At the ML-r²SCAN shifted to the HSE06 gap level, Ba3Rb2Se4 [No. 70] shows a birefringence at long wavelengths of 0.0131.
At the ML-r²SCAN+rVV10 shifted to the HSE06 gap level, Si14H12N2O4SCd [No. 2] shows a birefringence at long wavelengths of 0.181.